Formula; Space group; System; Functional; Remark; Result
Ag3Cu3P2S8; P1; Cl on S's site, in the growth that favours it most; ML-r²SCAN with HSE06 band edges; further charges may be stable; formation energy with Fermi level in mid gap 1.2 eV
CaSnSi3O9; P-6c2; Si-on-Sn antisite defect, in the growth that favours it most; ML-r²SCAN with HSE06 band edges; further charges may be stable; formation energy with Fermi level in mid gap 0.9 eV
InSiTe3; P-31m; interstitial I; an ML model of the study of a defect (r²SCAN+rVV10, against HSE06's band edges); further charges may be stable; defect's formation energy in mid-gap, under the growth that favours it 2.2 eV
Ag2ZnIn2S5; Cm; N dopant on a S site, in the growth that favours it most; ML-r²SCAN with HSE06 band edges; further charges may be stable; formation energy with Fermi level in mid gap 2.9 eV
InAlSb2; R3m; Sb on In's site, in the growth that favours it most; ML-r²SCAN+rVV10 with HSE06 band edges; further charges may be stable; formation energy with Fermi level in mid gap 1.5 eV
Al4C3; R-3m; Si on Al's site, in the growth that favours it most; ML-r²SCAN with HSE06 band edges; further charges may be stable; formation energy with Fermi level in mid gap -0.1 eV
CsK2Ga3PAu; P21; interstitial H, in the growth that favours it most; ML-r²SCAN with HSE06 band edges; further charges may be stable; formation energy with Fermi level in mid gap 0.9 eV
RaSi(BO3)2; R-3; Si on B's site, in the growth that favours it most; ML-r²SCAN with HSE06 band edges; further charges may be stable; formation energy with Fermi level in mid gap 1.9 eV
Cu2CdSiTeSe3; Cm; Ga dopant on a Si site, in the growth that favours it most; ML-r²SCAN with HSE06 band edges; further charges may be stable; formation energy with Fermi level in mid gap 0.2 eV
KBaYSi2O7; P21/c; Ni dopant on an O site, in the growth that favours it most; ML-r²SCAN with HSE06 band edges; further charges may be stable; formation energy with Fermi level in mid gap 2.9 eV
MgSe2; Pa-3; As dopant on a Se site, in the growth that favours it most; ML-r²SCAN with HSE06 band edges; further charges may be stable; formation energy with Fermi level in mid gap 1.6 eV
Ag2HgGeS4; Pc; Ge-on-Hg antisite defect, in the growth that favours it most; ML-r²SCAN with HSE06 band edges; further charges may be stable; formation energy with Fermi level in mid gap 0.5 eV
Mg2GaF7; P42/mnm; interstitial Ga, in the growth that favours it most; ML-r²SCAN with HSE06 band edges; further charges may be stable; formation energy with Fermi level in mid gap 1.1 eV
HPt2Se3; P-3m1; Se vacancy, in the growth that favours it most; ML-r²SCAN with HSE06 band edges; further charges may be stable; formation energy with Fermi level in mid gap 1.9 eV
melilite-type SrGdAl3O7; Cmm2; interstitial C; an ML model of the study of a defect (r²SCAN, against HSE06's band edges, with one trapped carrier's self-interaction removed); further charges may be stable; defect's formation energy in mid-gap, under the growth that favours it 4.3 eV
ZnIn4P4S; R3m; interstitial H, in the growth that favours it most; ML-r²SCAN+rVV10 with HSE06 band edges; further charges may be stable; formation energy with Fermi level in mid gap 1.3 eV
In2TeO6; P321; Zr on In's site, in the growth that favours it most; ML-r²SCAN with HSE06 band edges; further charges may be stable; formation energy with Fermi level in mid gap -0.9 eV
Ba2ZrTiO6; Fm-3m; W on Zr's site, in the growth that favours it most; ML-r²SCAN with HSE06 band edges; further charges may be stable; formation energy with Fermi level in mid gap -1.8 eV
Hf3SiO8; I-42m; interstitial Si, in the growth that favours it most; ML-r²SCAN with HSE06 band edges; further charges may be stable; formation energy with Fermi level in mid gap 2.3 eV
Ca3GeO; Pm-3m; Co on Ge's site, in the growth that favours it most; ML-r²SCAN with HSE06 band edges; further charges may be stable; formation energy with Fermi level in mid gap 1.9 eV
LiGaTe2; I-42d; Te vacancy, in the growth that favours it most; ML-r²SCAN+rVV10 with HSE06 band edges; further charges may be stable; formation energy with Fermi level in mid gap 2.0 eV
BaSnGe3O9; P-6c2; Ge on Sn's site, in the growth that favours it most; ML-r²SCAN with HSE06 band edges; further charges may be stable; formation energy with Fermi level in mid gap 0.1 eV
BiYSe3; P21/m; H dopant on a Se site, in the growth that favours it most; ML-r²SCAN+rVV10 with HSE06 band edges; further charges may be stable; formation energy with Fermi level in mid gap 1.4 eV
CaCdF4; P4/mmm; O on F's site, in the growth that favours it most; ML-r²SCAN with HSE06 band edges; further charges may be stable; formation energy with Fermi level in mid gap 1.9 eV
CsYMg2Zn4W2O14; P-3m1; S dopant on an O site, in the growth that favours it most; ML-r²SCAN with HSE06 band edges; further charges may be stable; formation energy with Fermi level in mid gap 1.5 eV
LiCu2TaSe4; P-42m; W dopant on a Ta site; an ML model of the study of a defect (r²SCAN, against HSE06's band edges); further charges may be stable; defect's formation energy in mid-gap, under the growth that favours it 1.0 eV
BaSr3Ti4O12; P4/mmm; interstitial Zn; an ML model of the study of a defect (r²SCAN, against HSE06's band edges); further charges may be stable; defect's formation energy in mid-gap, under the growth that favours it 1.6 eV
LiAuF4; C2/c; O on F's site, in the growth that favours it most; ML-r²SCAN with HSE06 band edges; further charges may be stable; formation energy with Fermi level in mid gap 2.2 eV
Mg2SiAg4GeSe8; C2/c; Co on Si's site, in the growth that favours it most; ML-r²SCAN with HSE06 band edges; further charges may be stable; formation energy with Fermi level in mid gap 1.1 eV
GeAs2; Pbam; interstitial H; an ML model of the study of a defect (r²SCAN+rVV10, against HSE06's band edges); further charges may be stable; defect's formation energy in mid-gap, under the growth that favours it 1.5 eV
MgV2O6; Pbcn; N dopant on an O site, in the growth that favours it most; ML-r²SCAN with HSE06 band edges; further charges may be stable; formation energy with Fermi level in mid gap 3.9 eV
Ag2MgSnS4; I-4; Mg vacancy, in the growth that favours it most; ML-r²SCAN with HSE06 band edges; further charges may be stable; formation energy with Fermi level in mid gap 1.5 eV